* Pb (001) on a TeO<sub>2</sub> (101) substrate: ML-r2SCAN+rVV10 (remark: this method failed a lab check) work of separation 0.3 J/m2
* K2MgTe2 [Ibam], interstitial H: an ML model of the study of a defect (r2SCAN, against HSE06's band edges) (remark: further charges may be stable) defect formation energy at mid-gap under the most favorable growth conditions 2.0 eV
* Ru [P6<sub>3</sub>/mmc], dilute limit of Pd doping: ML-r²SCAN ΔH<sub>sol</sub> (elemental solute reference) 0.7 eV
* interface of BaHf<sub>0.25</sub>Ti<sub>0.75</sub>O<sub>3</sub> with BaSnO<sub>3</sub> grown on SrTiO<sub>3</sub>(001): an ML model of a dielectric-dependent hybrid with spin–orbit coupling (remark: this method failed a lab check) conduction-band offset (second layer minus the first layer) -0.4 eV
* CsLuS<sub>2</sub> [Cm]: ML-r²SCAN electron effective mass 0.5 m0
* GaSbO<sub>4</sub> [I4<sub>1</sub>md]: ML-r²SCAN ε<sub>s</sub> 12
* HgIn4Te3 [P-43m]: ML-GGA-PBEsol estimated bandgap 0.0 eV
* Ba<sub>2</sub>GeSe<sub>4</sub> [R-3m], (0001) facet: ML-r2SCAN+D4 ionization potential 4.4 eV
* Zn<sub>5</sub>N<sub>3</sub> [R-3m]: ML-r²SCAN ω<sub>p</sub> 2.4 eV
* Pd<sub>2</sub>OsSb [P2<sub>1</sub>/m], (3 0 -1) facet: ML-r2SCAN+rVV10 work function Φ 4.8 eV
* ScAgSnSe<sub>4</sub>S<sub>2</sub> [P1], T = 300 K: ML-r²SCAN isotopically pure κ<sub>ph</sub> 0.8 W/mK
* bilayer TaIrTe4: ML-r2SCAN+rVV10 (remark: this method failed a lab check) work of separation 0.35 J/m2
* Ca<sub>7</sub>Pb<sub>3</sub>O<sub>2</sub> [Pbcn]: ML-r²SCAN compression modulus 46 GPa
* C<sub>12</sub>H<sub>13</sub>Br<sub>5</sub>O<sub>2</sub>S [P-1]: ML-HSE estimated bandgap 4.2 eV
* amorphous Hf76Mg24 oxide: ML-r2SCAN+rVV10 (remark: a learned potential made the glass) mass density ρ<sub>m</sub> 8.5 g/cm³
* amorphous InMgZnGaO<sub>x</sub> (In:Mg:Zn:Ga = 46:22:22:10): ML-r2SCAN+rVV10 (remark: a learned potential made the glass) formation energy E<sub>f</sub> -2.0 eV per atom
* Nd<sub>2</sub>Sc<sub>2</sub>Al<sub>2</sub>O<sub>5</sub> [R-3m], (10-17) facet: ML-r2SCAN+rVV10 work function Φ 2.9 eV
* P4/nmm PaAs2(001) on Fd-3m LaMg2(111), fit 3: ML-r2SCAN+rVV10 (remark: this method failed a lab check) work of separation 2.0 J/m2
* Ba<sub>2</sub>Cu<sub>5</sub>Si<sub>2</sub> [C2/m]: ML-r2SCAN, quasi-harmonic to first order α<sub>V</sub>/3 at 300 K (r2SCAN) 16 10⁻⁶/K
* Zr<sub>6</sub>CdRe<sub>2</sub>N<sub>3</sub> [P-1]: ML-r²SCAN compression modulus 184 GPa
* CrBi<sub>2</sub>AsSe<sub>3</sub>S [Pnma]: ML-r2SCAN and r2SCAN+rVV10 ε<sub>∞</sub> 15
* amorphous In50Si36W14 oxide: ML-r2SCAN with HSE06's shift (remark: a learned potential made the glass; this method failed a lab check) estimated Tauc gap 4.0 eV
* Mn<sub>5</sub>SnS<sub>6</sub> [C2/m]: ML-r2SCAN and r2SCAN+rVV10 ε<sub>∞</sub> 10
* RuPt2Au [R-3m]: ML-r²SCAN estimated bandgap 0.0 eV